| crystal | space group | case | theory | result |
|---|---|---|---|---|
| Na3SrSm6Al4Rh7 | P3m1 | - | ML-r²SCAN | ρ_0 × λ 30.8 ×10⁻¹⁶ Ω m² |
| Al2Se3 (aluminum selenide) | P61 | Pt_{Al} center | ML-r2SCAN, against HSE06's band edges | depth of the deepest CTL from the closest band edge 1.22 eV |
| Ba2Sr4CeMg8 | F-43m | - | ML-r²SCAN | solar energy absorption of an opaque layer 36.6 % |
| CaNiP2O7 | P-1 | - | ML-HSE06 | Δn 0.037 |